compound & symmetry & theory & remark & result \\
\hline
amorphous Sr60Nb27La13 oxide & - & ML-DFT-r2SCAN & a learned potential made the glass & static k value 16.0 \\
Be30SiSe32 & P-43m, cubic & ML-r2SCAN+rVV10 & - & bulk modulus B0 80 GPa \\
Ga0.625Al0.375As–GaAs heterointerface (substrate: AlAs0.375P0.625(001)) & - & ML-HSE06 + SOC & this method failed a lab check & conduction-band offset (GaAs minus Al0.375Ga0.625As) -0.17 eV \\
Pb3Cd3(BO3)4 & P6_3/m, hexagonal & ML-r2SCANh & - & electronic part of the relative permittivity (εel) 3.80 \\